amorphous silicon-arsenic-antimony-selenium (17 at.% Si, 6 at.% As, 18 at.% Sb and 59 at.% Se); an ML model of a learned potential; density (d) 4.05 g/cm³